About these data: all values are estimated by a machine-learned model of the named method and are neither calculated nor measured. Some random noise has been added.

If estimated hybrid DFT (HSE06) is used for a Zn interstitial neighboring vanadium on the Y site in C-type yttrium sesquioxide, the resulting Eb for neutral defects (> 0 is attractive) is 1.41 eV.
The value we adopt for the estimated hybrid DFT (HSE06) pairwise binding energy of the 1NN complex of an added boron atom on top of the layer with substitutional germanium on the W site in 1L WS2 (remark: all defects neutral) is about 4.4 eV.
Property: complex binding energy (neutral defects, positive = bound); system: Cl_O–W_Ge in rutile GeO2; estimated hybrid DFT (HSE06) value: 2.46 eV.
For a pair made of Pt at an interstitial site and Mo at an interstitial site in zincblende boron arsenide, we find the estimated hybrid DFT (HSE06) pairing energy (isolated defects minus complex) for neutral pair from neutral constituents to be about 1.7 eV.
Estimated hybrid DFT (HSE06) predicts the complex binding energy (positive means attraction) for neutral defects for the S–W complex (S_i–W_i) in zircon-type hafnium(IV) silicate to be 5.80 eV.
For Te on O's site next to interstitial W in β-Ga2O3 (C2/m), we find the estimated hybrid DFT (HSE06) binding energy of the complex (isolated defects minus complex) for neutral defects to be -0.1 eV.
Applied to Bi at the O position paired with the Nb interstitial in C-type Y2O3, estimated hybrid DFT (HSE06) gives the binding energy (positive if they attract) (between neutral defects) as 4.17 eV.
Turning to the $\mathrm{Cl_{i}}$–$\mathrm{H_{i}}$ center in zincblende zinc telluride, the estimated hybrid DFT (HSE06) binding energy (positive if they attract) (between neutral defects) amounts to 2.5 eV.
For an interstitial Nb atom paired with an interstitial F atom in 2H-WSe2, estimated hybrid DFT (HSE06) gives the binding energy of the complex (neutral pair from neutral constituents, energy released on pairing) as 2.3 eV.
